Estimates for ideal, clean interfaces

compound  method  remark  work of separation [J/m²]
P42/mnm IrO2(100) on Fm-3m Co2MnGa(110)  ML-estimated r2SCAN+rVV10  -  3.65
cubic TmAu (111)/rhombohedral Y6WO12 (10-11) interface  ML-estimated r2SCAN+rVV10  this method failed a lab check: work of separation  2.42
Pca21 PtGeSe(010) on P42/ncm AuI(001)  ML-estimated r2SCAN+rVV10  -  0.33
trigonal BaMg2As2 (0001)/rhombohedral RbLuS2 (10-14) interface  ML-estimated r2SCAN+rVV10  -  0.73
W (100) (Pm-3n)/cubic Ca3SnO (110) interface  ML-estimated r2SCAN+rVV10  this method failed a lab check: work of separation  1.79
CuPd(110) on YSi(111) (CrB structure)  ML-estimated r2SCAN+rVV10  this method has passed no lab check, and failed one on pairs that react  3.03
hexagonal ZrTe (11-20)/cubic TaIr3 (100) interface  ML-estimated r2SCAN+rVV10  -  3.39
orthorhombic Cu2MgSiSe4 (010)/trigonal CaMg2As2 (10-11) interface  ML-estimated r2SCAN+rVV10  -  0.44